Estimates, from a fitted model

For each compound: ML-estimated thermal conductivity κ [W/m·K]; ML-estimated hardness [HV]; ML-estimated melting point T_m [K]; ML-estimated Debye temperature [K]; ML-estimated highest phonon frequency [cm⁻¹]
Ba2CeO4, 2.16 545 2000 330 519
Co2.9Cu0.1Te2P2O14, 3.32 528 1300 410 1163
B6Cu4O12Te, 4.32 1100 1200 570 1165
Sn0.17Ca0.83O, 3.26 685 2100 510 475
I6K2S (Fm-3m), 0.62 75 720 120 260
Si0.9Sn0.1, 21.8 800 1300 500 511
Nd6O14SiSr3, 1.35 773 2200 390 767
Tl3WBr6Cl9, 0.486 52 400 110 390
N3Y, 9.7 577 1200 420 1929
As4La3O2Sr4, 1.53 400 1900 260 370
SbSe3Zn, 0.91 130 880 190 254
Cd4Se3Te6Zn5, 1.97 110 1300 200 206
Ag2Se4SnSr, 0.494 130 1100 160 236
TeAs2O7, 2.89 506 940 340 932
Ag5RbTe3, 0.193 62 1000 140 165
Ti0.91Ga0.09O2, 4.61 800 1800 680 839
FeN3 (Im-3), 12.6 587 780 460 1703
CrGeSe3 (R-3), 2.77 290 1100 230 347
K5RbS3, 2.15 51 1100 230 184
Ge3N6Sc2, 12.5 1600 1800 610 884
LiY0.95Er0.05F4, 5.1 270 1100 420 472
AlLiS2, 10.4 280 1500 420 466
Au2S3 (P21/m), 3.07 160 760 170 418
Ba4Pr2GdNb3O16, 1.34 609 2100 370 782